Neural-network predictions for known or invented materials

ML-r2SCAN meta-GGA predicts that HfMn₂Ga₂Pd₃₈W (Fdd2, #43) has a sunlight absorbed by an opaque piece of 32.7 %.
ML-r2SCAN with HSE06's shift predicts that amorphous zirconium titanium aluminum oxide (Zr₀.₄₆Ti₀.₂₇Al₀.₂₇O₁.₈₆₅) (remark: a learned potential made the glass; this method failed a lab check) has a refractive index at 633 nm of 2.134.